Predictions of a model fitted to DFT for possibly hypothetical materials (not first-principles results):

an ML model of the study of adsorption in HSE06+D4 (starting from r2SCAN+rVV10's structures) gives the (100) surface of La2US5 (Pnma) a HSE06-D4 E_ad of S of -0.6 eV.
ML-r2SCAN+U gives orthorhombic CoMoPoO6(012) (P21212) (from the bulk band edges) a VBM depth below vacuum of 6.8 eV.